ML-r2SCAN predicts that VNi3 in contact with N-terminated diamond(001) has an interface energy of 2.90 J/m².
ML-r2SCAN with HSE06's shift predicts that glassy arsenic-selenium (14 at.% As and 86 at.% Se) (remark: a learned potential made the glass; this method failed a lab check) has an estimated Tauc gap of 1.48 eV.
ML-r2SCAN with HSE06 band edges gives Au3Zn in contact with ZnO(10-10) (remark: this method failed a lab check) an electron barrier of 0.11 eV.
ML-r2SCAN gives the a-Al2O3/crystalline Ta3WC4 interface (remark: a learned potential made the glass; this method failed a lab check) an effective work function of 3.93 eV.
an ML model of the study of adsorption in HSE06 (starting from r2SCAN+rVV10's structures) gives the (001) facet of Tl5PaS5 (thallium protactinium sulfide) (C2/m, monoclinic) an adsorption energy of H by HSE06 of 0.92 eV.
ML-r2SCAN+rVV10 with HSE06 band edges gives thortveitite-structured Y2Si2O7(111) covered by Zn(0001) an electron barrier of 2.44 eV.
ML-rev-vdW-DF2 predicts that the (112) facet of Zr2Te3 (zirconium telluride) (P-4m2, tetragonal) has a work function of 4.37 eV.
ML-r2SCAN+U gives Ba2CeMnO5 (barium cerium manganese oxide) (Imma, orthorhombic) an estimated band gap of 0.89 eV.
ML-r2SCAN+rVV10 gives CaThNb2O8 (calcium thorium niobium oxide) (I-4, tetragonal) an estimated band gap of 4.45 eV.
ML-r2SCAN gives C8 Cs3 Gd4 O24 Rb1 (P-1, triclinic) a formation energy of -2.30 eV per atom.
ML-r2SCAN+rVV10 predicts that the (211) facet of La3InO (lanthanum indium oxide) (Imma, orthorhombic) has a work function of 2.93 eV.
ML-r2SCAN gives BaSe (barium monoselenide) (Fm-3m, cubic) a formation energy of -2.39 eV per atom.
ML-r2SCAN predicts that the a-ZrO2/TcTi interface, with 4.5 interfacial O atoms per nm² (remark: a learned potential made the glass) has a unrelaxed work of separation of 3.88 J/m².
ML-r2SCAN+rVV10 gives Ba5Si3Ag3Te16Au7 (Imm2) (remark: without LO-TO splitting) a highest zone-center phonon frequency of 382 cm⁻¹.
an ML model of a dielectric-dependent hybrid + spin-orbit coupling predicts that NaSbO3/LaAl0.5Sc0.5O3 on KTa0.75Sb0.25O3(001) (remark: this method failed a lab check) has a hole barrier from the first layer into the second of -0.55 eV.
ML-HSE06 predicts that a Ti_i center in MgSe (magnesium selenide) (P6_3mc, hexagonal) (remark: further charges may be stable) has a transition level above valence band (+1/0) of 2.83 eV.